Ba3ZrGeH6 [R-3c] was studied in ML-r2SCAN meta-GGA, where its vib. free energy (100 K) equals 95.2 meV/atom.
Within ML-r2SCAN meta-GGA, AgAsORb4 [P321] is found to have a vib. free energy (100 K) of 8.8 meV/atom.
Cs2PtSe2 [Cmc21] was studied in ML-r2SCAN meta-GGA, where its vib. free energy (100 K) equals 8.6 meV/atom.
Within ML-r2SCAN meta-GGA, BaAs2S6 [C2/c] is found to have a vib. free energy (100 K) of 30.9 meV/atom.
ZnPO3 [P-1] was studied in ML-r2SCAN+U, where its vib. free energy (100 K) equals 85.7 meV/atom.
Within ML-r2SCAN+U, Na2MnO3 [C2/m] is found to have a vib. free energy (100 K) of 66.0 meV/atom.
Within ML-r2SCAN meta-GGA, Tl2SiO3 [P21/c] is found to have a vib. free energy (100 K) of 55.4 meV/atom.
Within ML-r2SCAN+rVV10, Ge2SnTe4 [P-3m1] is found to have a vib. free energy (100 K) of 9.0 meV/atom.
PdP4F12 [I-43m] was studied in ML-r2SCAN+rVV10, where its vib. free energy (100 K) equals 61.2 meV/atom.
Within ML-r2SCAN meta-GGA, GdBiSe [Pnma] is found to have a vib. free energy (100 K) of 10.6 meV/atom.
KBaPS4 [Pnma] was studied in ML-r2SCAN+rVV10, where its vib. free energy (100 K) equals 34.0 meV/atom.
Rb3Mn2Fe5Br5Cl16 [P-4m2] was studied in ML-r2SCAN+U+rVV10, where its vib. free energy (100 K) equals 19.1 meV/atom.
AgSn [P63/mmc] was studied in ML-r2SCAN meta-GGA, where its vib. free energy (100 K) equals 6.7 meV/atom.
Within ML-r2SCAN meta-GGA, SrMg12Zn23O36 [Cm] is found to have a vib. free energy (100 K) of 62.0 meV/atom.
Within ML-r2SCAN meta-GGA, SrSm2SnO5 [P4/mbm] is found to have a vib. free energy (100 K) of 45.1 meV/atom.
AlInHgB2S7 [Cmm2] was studied in ML-r2SCAN meta-GGA, where its vib. free energy (100 K) equals 51.2 meV/atom.
Ti6Dy3N2 [C2/m] was studied in ML-r2SCAN meta-GGA, where its vib. free energy (100 K) equals 39.5 meV/atom.
Within ML-r2SCAN meta-GGA, Y3NTe3 [Imm2] is found to have a vib. free energy (100 K) of 24.6 meV/atom.
Sn2SrO4 [Imma] was studied in ML-r2SCAN+U, where its vib. free energy (100 K) equals 48.8 meV/atom.
Within ML-r2SCAN meta-GGA, Rb7Pu14ScCu14Se33 [P-1] is found to have a vib. free energy (100 K) of 13.0 meV/atom.
Sr2NI [R-3m] was studied in ML-r2SCAN meta-GGA, where its vib. free energy (100 K) equals 23.2 meV/atom.
Within ML-r2SCAN+U, Cu2ScGaO4 [P-3m1] is found to have a vib. free energy (100 K) of 60.7 meV/atom.
Mg3In2Ga4Sn [C2/m] was studied in ML-r2SCAN meta-GGA, where its vib. free energy (100 K) equals 15.8 meV/atom.
CsYHgSe3 [Cmcm] was studied in ML-r2SCAN+rVV10, where its vib. free energy (100 K) equals 10.3 meV/atom.